Estimates, from a fitted model

Columns: ML-estimated elastic constant C11 [GPa]; ML-estimated bulk modulus [gigapascals]; ML-estimated enthalpy of formation [eV/at.]
CuPr4Pt 68, 50, -0.51
RhSi2 219, 180, -0.50
MnSn12 78, 52, -0.05
DyRu4Si12 281, 170, -0.48
Fe0.376In0.564O 197, 120, -1.60
CuO9Sb2Sr3 218, 130, -2.32
lithium aluminum disulfide (LiAlS2) (I-42d) 71, 53, -1.50
CrCuMo 302, 190, 0.10